These calculated values have been blurred a little, so none is exact

Task: estimate the approximate r2SCAN result for Na(i) carrying total charge +1 in 4H-SiC.
Answer: migration enthalpy (within the (0 0 1) plane) 2.69 eV

Q: What does approximate HSE06 give for La migration by the interstitial mechanism in ZnS (space group F-43m) (zinc-blende, charge +3)?
A: The activation energy for migration (in all three dimensions) is 0.5 eV.

Q: What does approximate HSE06 give for the first-neighbour pair formed by Ti on the Al sublattice and one C atom in place of a host Al atom in α-Al2O3 (remark: C_Al–Ti_Al(-1) has rearranged away from the named sites)?
A: The binding energy of the -1 complex is 1.23 eV.

Q: What does approximate HSE06 give for the Ga-on-Hf substitution paired with a single La atom replacing Zr at nearest-neighbour distance in Hf0.5Zr0.5O2 in hafnia's polar orthorhombic form, with Hf and Zr in alternate (001) planes (remark: some electrons of Ga_Hf–La_Zr(-4) may be the host's own; the host may rearrange around Ga_Hf–La_Zr(-4))?
A: The -2/-4 level relative to the VBM is 5.23 eV.

Q: What does approximate HSE06 give for the Si_Zr-Si_Zr pair in m-ZrO2 (remark: some electrons of Si_Zr–Si_Zr(-2) may be the host's own)?
A: The complex binding energy for total charge -2 is 1.2 eV.

Q: What does approximate HSE06 give for Ge interstitial [0] in AlN (space group P63mc) (wurtzite)?
A: The migration barrier (within the (0 0 1) plane) is 0.98 eV.

Task: estimate the approximate HSE06 result for the Si_Hf-N_i pair in baddeleyite-type HfO2 (remark: N_i can rearrange into a lower defect).
Answer: binding energy (positive if they attract) (Fermi level at mid-gap) 1.69 eV

Q: What does approximate HSE06 give for the Pt_Si-Se_Si complex in diamond cubic Si (space group Fd-3m)?
A: The transition level for +1/0 relative to the VBM is 1.01 eV.

Task: estimate the approximate HSE06 result for mobile interstitial Pt in the +2 charge state in Ga2O3 (β-phase).
Answer: migration barrier (along [0 1 0]) 2.21 eV

Task: estimate the approximate HSE06 result for diffusing Pd interstitials carrying total charge 0 in Sc2O3 (space group Ia-3) (bixbyite).
Answer: migration energy (in all three dimensions) 0.83 eV

Task: estimate the approximate HSE06 result for the F_O-Li_Be complex in bromellite (BeO).
Answer: binding energy (positive if they attract) (Fermi level at the valence band's top) 0.53 eV

Task: estimate the approximate r2SCAN result for Cr_int in the +1 charge state in WSe2 (space group P63/mmc) (bulk 2H, unpaired electrons: 5).
Answer: energy barrier for diffusion (excluding formation) (within the (0 0 1) plane) 0.72 eV